Machine-learning estimates, not calculations

## o-HfO2 (Pca21), one Sc atom in place of a host Hf atom as a nearest neighbour of substitutional W on the Hf site
estimated HSE06 results
remark: shallow levels aren't counted
depth of the +1/0 level below the CBM: 2.9 eV

## 4H-SiC, single Si atom replacing C directly beside one K atom in an interstitial position
ML-predicted HSE06 results
remark: shallow levels aren't counted
transition level above valence band (+2/+1): 0.01 eV

## α-Al2O3, mobile interstitial As with charge +1
ML-r2SCAN results
migration barrier: 2.28 eV